{"formula": "44.1SiO2-42.9MgO-13B2O3 glass (mol%)", "xc": "ML-r²SCAN+rVV10", "remark": "a learned potential made the glass", "average cation coordination number": 4.11}
{"formula": "Br5In4Rb", "sg": "I4/m", "case": "interstitial H atom", "xc": "ML-r²SCAN+rVV10 with HSE06 band edges", "remark": "further charges may be stable", "(1+/0) CTL below the CBM [eV]": 1.23}